According to ML-r2SCAN+rVV10, the (201) surface of K2Te [Pnma] has an ionization energy of 3.36 eV.

At the ML-r2SCAN+rVV10 level, a (001) slab of BiOI [P4/nmm, No. 129] shows an ionization energy of 6.67 eV.

At the ML-r2SCAN+rVV10 level, a (010) slab of In3Al3SiS8 [P-1, No. 2] shows an ionization energy of 5.30 eV.

According to ML-r²SCAN, a (010) slab of Zn6HgAs5P3 [Pca21, No. 29] has an ionization energy of 4.85 eV.

According to ML-r2SCAN+rVV10, a (110) slab of Li3TaSe4 [I41/amd, No. 141] has an ionization energy of 5.69 eV.

At the ML-r²SCAN level, a (111) slab of Cs2PbSi2 [P-1, No. 2] shows an ionization energy of 2.15 eV.

At the ML-r2SCAN+rVV10 level, a (103) slab of Ag3PaSe4 [Pmn21, No. 31] shows an ionization energy of 5.62 eV.

At the ML-r²SCAN level, a (101) slab of In2TeO6 [Pnma, No. 62] shows an ionization energy of 7.04 eV.

At the ML-r²SCAN level, a (331) slab of Mg4TeO7 [F-43m, No. 216] shows an ionization energy of 5.86 eV.

According to ML-r2SCAN+rVV10, a (010) slab of MgZrSe3 [Fddd, No. 70] has an ionization energy of 5.82 eV.

According to ML-r2SCAN+D4, a (100) slab of SrAu2O4 [I41/a, No. 88] has an ionization energy of 5.40 eV.

At the ML-r²SCAN level, a (100) slab of AgLuTi2O6 [Pmc21, No. 26] shows an ionization energy of 5.78 eV.